Provenance: each value below was estimated by a machine-learned model emulating the named method, and none was calculated or measured. Some random noise has been added.

We consider the Cr(110)/VC(110) interface with 1.1e15 C atoms per square centimetre (remark: not checked against measurements), for which the ML-r2SCAN work of separation (relaxed, with the impurity staying on whichever surface gives the lower energy) is 3.6 J/m2.
The separation energy per unit area (after relaxation, impurity kept on the side that minimizes the energy) that ML-r2SCAN assigns to In(101) on N-ended tungsten carbide-type TaN(0001) with O impurities at 3.0e14 cm⁻² where the two meet (remark: not checked against measurements) is about 1.46 J/m2.
Going by ML-r²SCAN+rVV10, the work of separation for Tl(0001) in contact with TiC(001) across an interface containing 8.0 Cr atoms per square nanometre (remark: this method has passed no lab check, and failed one on pairs that react) should be about 1.88 J/m2.
Within ML-r2SCAN, the relaxed separation work for Au(001) on Ru-ended RuSi(111) with 9.4 atoms/nm² of S between them (remark: not checked against measurements) comes to 0.3 J/m2.
Question: For a film of Pt(111) on rutile-type GeO₂(101) with 7.6 atoms/nm² of B at the interface (remark: not checked against measurements), what is the work of separation after relaxation in ML-r2SCAN? Answer: 1.7 J/m2.
